Calculated results with some random noise added

wurtzite GaN, 1NN complex of C substituting for Ga with an interstitial N atom / approximate HSE06 / energy lowering upon pairing, C_Ga(+1) + N_i(+2) → C_Ga–N_i(+3): 1.65 eV